# Predictions of a model fitted to DFT for real and hypothetical materials (not simulated directly)

With ML-r2SCAN+rVV10, we obtain for glassy hafnium germanium boron oxide (Hf0.54Ge0.26B0.2O1.9) (remark: a learned potential made the glass) a ρ of 6.75 g/cm^3.
Calculations on glassy niobium titanium silicon aluminum oxide (Nb0.33Ti0.32Si0.19Al0.16O2.085) with ML-r2SCAN+rVV10 (remark: a learned potential made the glass) yield a ρ of 3.66 g/cm^3.
With ML-r2SCAN+rVV10, we obtain for glassy bismuth barium zirconium oxide (Bi0.47Ba0.28Zr0.25O1.485) (remark: a learned potential made the glass) a ρ of 6.57 g/cm^3.
Calculations on amorphous Mo43Ni31B26 oxide with ML-r2SCAN+rVV10 (remark: a learned potential made the glass) yield a ρ of 4.43 g/cm^3.
With ML-r2SCAN+rVV10, we obtain for glassy silicon indium gallium tin oxide (Si0.68In0.14Ga0.1Sn0.08O1.88) (remark: a learned potential made the glass) a ρ of 3.32 g/cm^3.
Calculations on amorphous Zn43Ga29W17Ge11 oxide with ML-r2SCAN+rVV10 (remark: a learned potential made the glass) yield a ρ of 5.57 g/cm^3.
With ML-r2SCAN+rVV10, we obtain for glassy AlSiYON (14.7 at.% Al, 13.5 at.% Si, 11.5 at.% Y, 48.2 at.% O and 12.1 at.% N) (remark: a learned potential made the glass) a ρ of 3.66 g/cm^3.
Calculations on glassy Te-Ge-Se-Sb (17 at.% Ge, 16 at.% Se and 4 at.% Sb, balance Te) with ML-r2SCAN+rVV10 (remark: a learned potential made the glass) yield a ρ of 5.29 g/cm^3.
Calculations on glassy Te-Si-As (19 at.% Si and 2 at.% As, balance Te) with ML-r2SCAN+rVV10 (remark: a learned potential made the glass) yield a ρ of 4.99 g/cm^3.
Calculations on glassy SiCaON (36.2 at.% Si, 3.6 at.% Ca, 28.9 at.% O and 31.3 at.% N) with ML-r2SCAN+rVV10 (remark: a learned potential made the glass) yield a ρ of 2.77 g/cm^3.
Calculations on amorphous B41H35Hf24 oxynitride with 8% N with ML-r2SCAN+rVV10 (remark: a learned potential made the glass) yield a ρ of 4.81 g/cm^3.
Calculations on glassy germanium tantalum strontium zirconium oxide (Ge0.47Ta0.24Sr0.24Zr0.05O1.88) with ML-r2SCAN+rVV10 (remark: a learned potential made the glass) yield a ρ of 5.34 g/cm^3.